Values estimated by a neural network for known or invented materials:

When Hf₀.₅₄Si₀.₃La₀.₁₆O₁.₉₂ glass is calculated with ML-r2SCAN with HSE06's shift (remark: a learned potential made the glass; this method failed a lab check), the predicted Tauc gap is 5.84 eV.
We ran ML-r2SCAN with HSE06's shift on Ti₀.₇₄Te₀.₁₉Al₀.₀₇O₁.₉₆ glass (remark: a learned potential made the glass; this method failed a lab check) and found that its predicted Tauc gap is 3.79 eV.
We ran ML-r2SCAN with HSE06's shift on K₀.₄₁Zr₀.₃₇B₀.₂₂O₁.₂₈ glass (remark: a learned potential made the glass; this method failed a lab check) and found that its predicted Tauc gap is 5.25 eV.
We ran ML-r2SCAN with HSE06's shift on Y₀.₉Si₀.₁O₁.₅₅ glass (remark: a learned potential made the glass; this method failed a lab check) and found that its predicted Tauc gap is 5.36 eV.
When Hf₀.₈₈Lu₀.₁₂O₁.₉₄ glass is calculated with ML-r2SCAN with HSE06's shift (remark: a learned potential made the glass; this method failed a lab check), the predicted Tauc gap is 5.48 eV.
We ran ML-r2SCAN with HSE06's shift on amorphous S36B35Y29 oxynitride with 20% N (remark: a learned potential made the glass; this method failed a lab check) and found that its predicted Tauc gap is 4.95 eV.
When Ge₀.₁₆Sb₀.₄₉Te₀.₃₅ glass is calculated with ML-r2SCAN with HSE06's shift (remark: a learned potential made the glass; this method failed a lab check), the predicted Tauc gap is 0.30 eV.
We ran ML-r2SCAN with HSE06's shift on amorphous Te52S48 (remark: a learned potential made the glass; this method failed a lab check) and found that its predicted Tauc gap is 0.75 eV.
We ran ML-r2SCAN with HSE06's shift on amorphous Te63Ba37 oxide (remark: a learned potential made the glass; this method failed a lab check) and found that its predicted Tauc gap is 3.81 eV.
When amorphous S66B34 oxynitride with 22% N is calculated with ML-r2SCAN with HSE06's shift (remark: a learned potential made the glass; this method failed a lab check), the predicted Tauc gap is 4.77 eV.
We ran ML-r2SCAN with HSE06's shift on amorphous Ga31Ge9Te52Se8 (remark: a learned potential made the glass; this method failed a lab check) and found that its predicted Tauc gap is 0.88 eV.
We ran ML-r2SCAN with HSE06's shift on amorphous Hf58Si22Nb20 oxide (remark: a learned potential made the glass; this method failed a lab check) and found that its predicted Tauc gap is 4.49 eV.